These calculated values have been blurred a little, so none is exact

α-Al$_2$O$_3$, point defect $\mathrm{V_{Al}}$ by approximate hybrid DFT (HSE06) (remark: v_Al(+2) can rearrange into a lower defect; the host may rearrange around v_Al(+2); the host may rearrange around v_Al(+1); v_Al can rearrange into a lower defect) => transition level above valence band (+2/+1) 0.8 eV
monoclinic Hf1 O4 Zr1 (space group Pc, No. 7), $\mathrm{W_{Hf}}$–$\mathrm{C_{O}}$, compositionally ordered alloy by approximate hybrid DFT (HSE06) (remark: the host may rearrange around C_O–W_Hf(+6); C_O–W_Hf(+6) may not be converged) => transition level above valence band (+6/0) 2.12 eV
monoclinic ZrO$_2$ (space group P2$_1$/c, No. 14), $\mathrm{Ti_{Zr}}$–$\mathrm{Ge_{Zr}}$ by approximate hybrid DFT (HSE06) => transition level above valence band (-2/-3) 3.81 eV
diamond cubic Si (space group Fd-3m), vacancy of Si next to interstitial F by approximate hybrid DFT (HSE06) => transition level above valence band (0/-1) 1.22 eV